Approximate values from a learned model for possibly hypothetical materials (not simulated directly)

[ML-r2SCAN] Mn6V5Si12W4C6 (R3m): Fermi velocity vF (rms) = 2.17 ×10⁵ m/s
[ML-r2SCAN] Sc4CuCo (C2/m): Fermi velocity vF (rms) = 2.76 ×10⁵ m/s
[ML-r2SCAN] ErPtCu (Pnma): Fermi velocity vF (rms) = 5.03 ×10⁵ m/s
[ML-r2SCAN] ZnNiGe (P63/mmc): Fermi velocity vF (rms) = 7.84 ×10⁵ m/s
[ML-r2SCAN] Mg3Zn8Al (R3m): Fermi velocity vF (rms) = 9.3 ×10⁵ m/s
[ML-r2SCAN] Y2Pd5Ga4 (Fmmm): Fermi velocity vF (rms) = 4.38 ×10⁵ m/s
[ML-r2SCAN] Ba2Mg6PdZn (Fm-3m): Fermi velocity vF (rms) = 4.83 ×10⁵ m/s
[ML-r2SCAN] Sr5Zn2In (I4/mcm): Fermi velocity vF (rms) = 3.04 ×10⁵ m/s